Approximate values from a learned model:

ML-r2SCAN gives Mg5Sn2Sb12P4 [R3m] a high-frequency dielectric constant ε_∞ (r2SCAN) of 15.1.
ML-r2SCAN gives PaO(AsO4) [C2, monoclinic] an optical dielectric constant of 3.55.
ML-r2SCAN and r2SCAN+rVV10 predicts that CsTe3Se [P-1, triclinic] has an optical dielectric constant of 11.7.
ML-HSE06 gives K2S2O7 [Imma] an optical dielectric constant of 2.14.
ML-HSE06 predicts that Zn2SiTe4 [I-4, tetragonal] has an optical dielectric constant of 8.3.
ML-r2SCAN predicts that CrAsS [Pmn2_1, orthorhombic] has a high-frequency dielectric constant ε_∞ (r2SCAN) of 14.1.
ML-HSE06 gives BaBiO2Cl [Pnma] an optical dielectric constant of 3.71.
ML-HSE06 gives RaSrHfOF6 [Cm, monoclinic] an optical dielectric constant of 2.43.